ML-r2SCAN meta-GGA predicts that Ag2SiO3 [P21/m] (remark: without LO-TO splitting) has a highest optical phonon frequency at Γ of 1025 cm-1.
ML-r2SCAN meta-GGA predicts that RbBiW2O8 [C2/c] (remark: without LO-TO splitting) has a highest optical phonon frequency at Γ of 930 cm-1.
ML-r2SCAN+rVV10 predicts that AsSeBr [No. 148] (remark: without LO-TO splitting) has a highest optical phonon frequency at Γ of 278 cm-1.
ML-r2SCAN meta-GGA gives K3VO10W2 [No. 4] (remark: without LO-TO splitting) a highest optical phonon frequency at Γ of 1028 cm-1.